Estimates, from a fitted model

For each compound: ML-estimated thermal conductivity λ [W/(m K)]; ML-estimated average atomic volume [Å³]; ML-estimated incompressibility [GPa]; ML-estimated formation energy [eV/atom]
AlSe 14.3 24 30 -0.98
BeAl₁.₉₉Cr₀.₀₁O₄ 31.2 8.1 250 -3.43
Mg₀.₉₈Zn₀.₀₂F₂ 17.4 10.8 100 -3.88
Na₃AlInAsP₂ 1.71 23 37 -0.57
Zr₁.₁₂Rh₀.₃₉₂Ir₀.₅₈₈Sb₀.₉ 6.6 20 150 -1.04
ScZnSb 21.6 21 68 -0.69
Co₂.₀₅Al₀.₉₅O₄ 9.6 9.5 220 -2.06
Rb1.5Cs0.5GeS3 0.73 31 17 -1.14